Machine-learning estimates for materials that may not exist (not first-principles results).

| Compound | Space group | System | Theory | Result |
|---|---|---|---|---|
| tetragonal Mn-Ni-Ga compound MnNi6Ga | P4/mmm, tetragonal | - | ML-r2SCAN | ħω_p 5.12 eV |
| InGeS3 | P-31m | (10-12) surface | ML-RPBE | RPBE adsorption energy of O 1.70 eV |
| In3AsO6 | P-1 | - | ML-r2SCAN+rVV10 | B0 125 GPa |
| CsCu2AsSeS3 | P1 | - | ML-r2SCAN+rVV10 | predicted energy gap 1.15 eV |